Machine-learning estimates, not calculations

The Sc-on-Hf substitution immediately neighbouring the Fe_i defect in polar orthorhombic HfO2 was studied in ML-predicted HSE06, where its binding energy when E_F lies at the conduction band's bottom equals 0.01 eV. Na on C's site next to Pd on Si's site in 4H-SiC was studied in ML-estimated HSE06 (remark: shallow levels aren't counted), where its charge transition level (+2/+1) below the conduction band minimum equals 2.61 eV.